Estimates, from a fitted model

Columns: ML-estimated Debye temperature [K]; ML-estimated average volume per atom [Å³ per atom]
Gd-Tb-Sn compound Gd0.8Tb0.2Sn: 224 27.3
palladium tungsten carbide Pd6W6C (Fd-3m, cubic): 333 14.18
Li0.3TaSe0.06S1.94: 259 18.47
cerium aluminum arsenide CeAlAs: 289 23.6
Ca-Cd-Pd compound CaCdPd: 220 22.3
ytterbium holmium oxide Yb1.98Ho0.02O3: 387 14.19
K(CIn)2 (I4/mmm, tetragonal): 263 20.9
Lu-Cu-In-Sn compound Lu3CuIn3Sn2: 218 22.8
cerium molybdenum iridium germanide CeMo0.8Ir0.2Ge3 (P6_3/mmc, hexagonal): 273 19.13
potassium oxide K0.8O0.2: 141 48.9
P4/nmm PdMgP: 296 15.89
Nb2As0.39S0.61C: 472 13.89
InSeS: 208 24.7
MgSiNi (Pnma, orthorhombic): 468 14.18
ZrNi2C: 432 12.03
sodium chromium arsenide Na2Cr3As3: 246 18.83